Properties predicted by machine learning for real and hypothetical materials (not simulated directly):

[ML-r2SCAN with HSE06's shift] amorphous 62.2SiO₂·22Li₂O·15.9HfO₂ (remark: a learned potential made the glass; this method failed a lab check): refractive index n at λ = 633 nm = 1.617
[ML-r2SCAN with HSE06's shift] amorphous Co77In23 oxide (remark: a learned potential made the glass; this method failed a lab check): refractive index n at λ = 633 nm = 2.086
[ML-r2SCAN with HSE06's shift] amorphous Si74Zn15Zr11 oxide (remark: a learned potential made the glass; this method failed a lab check): refractive index n at λ = 633 nm = 1.578
[ML-r2SCAN with HSE06's shift] a-Si₀.₆₈Al₀.₂₂B₀.₁O₁.₀₁₈N₀.₅₄₈ (remark: a learned potential made the glass; this method failed a lab check): refractive index n at λ = 633 nm = 1.697